Compound	Space group	Theory	Result
Ir2SnSe	R-3m	ML-r2SCAN	elastic constant C12 118 GPa
Hf2Rh3Pt3	Pmmm	ML-r2SCAN	width of the energy range where the principal components of Re ε differ in sign 0.000 eV